* Sc2CoGaTi (P4/mmm): ML-r²SCAN modulus of rigidity 56 GPa
* amorphous HfO2 on AlGaAs2: ML-r²SCAN with hybrid band edges (remark: a learned potential made the glass; this method failed a lab check) conduction-band offset ΔEc (HfO2 relative to AlGaAs2) 1.33 eV
* Ba10Cr4O17(PO4)2 (P1): ML-PBEsol+U (remark: without LO-TO splitting) highest Γ-point phonon frequency 1015 cm^-1
* Zr2Fe2Pt5 (C2/m), (001) surface: ML-r²SCAN E_vac − EF 4.68 eV
* non-crystalline In0.61La0.39O1.27N0.16: an ML model of a learned potential density 5.32 g/cc
* monoclinic Al23Ba3Co3Zn4 (Pm): ML-r²SCAN Drude plasma frequency 2.97 eV
* AuIn2(111)/ML SnS2 contact: ML-r²SCAN+rVV10 Wad (unrelaxed) 0.64 J m⁻²
* junction between AlAs and In0.125Al0.375Ga0.5As0.75Sb0.25, (001) orientation, at the in-plane lattice constant of AlAs: ML-HSE06 + SOC (remark: this method failed a lab check) conduction band offset ΔEc (positive if lower in AlAs) 0.16 eV
* SrBeSe2 (Pna21): ML-r²SCAN+rVV10 modulus of rigidity 23.3 GPa
* Cs2KVTe2SeS4 (P3), at 300 K: ML-r²SCAN+rVV10 κ_lat without phonon-isotope scattering 0.37 W/(m K)
* (10-1) monoclinic C6CoCs2LiN6 surface (P2_1/c), from the bulk band edges: ML-r²SCAN E_vac − E_VBM 8.04 eV
* (10-2) monoclinic PSSe9 surface (P2_1/c): ML-r²SCAN+rVV10 specific surface energy 0.18 J m⁻²